Machine-learning estimates for materials that may not exist (not simulated directly)

[ML-r2SCAN with HSE06 band edges] cubic ordered ZnTe₀.₁₂₅S₀.₈₇₅ (F4̄3m), substitutional lithium impurity at the zinc site (remark: further charges may be stable): transition level above valence band (+1/0) = 0.01 eV
[ML-hybrid DFT (HSE06)] tetragonal ordered Sr₀.₅Ca₀.₅SiP₂ (I4̄), substitutional dysprosium impurity at the calcium site (remark: further charges may be stable; 4f levels left out): transition level above valence band (+1/0) = 1.69 eV